Calculated results with some random noise added

At the approximate HSE06 hybrid DFT level, a S_O-Nb_Hf pair in monoclinic HfO₂ (remark: Nb_Hf–S_O(+7) may not be converged; the host may rearrange around S_O(+6); S_O(+6) may not be converged; a level of Nb_Hf–S_O may be missing) shows a complex binding energy (Nb_Hf⁺ + S_O⁶⁺ ⇌ (Nb_Hf–S_O)⁷⁺, positive if bound) of -1.35 eV.
At the approximate HSE06 hybrid DFT level, a Si_Ga-Be_Ga pair in monoclinic Ga₂O₃ shows a complex binding energy (Be_Ga⁻ + Si_Ga⁺ ⇌ (Be_Ga–Si_Ga)⁰, positive if bound) of -0.09 eV.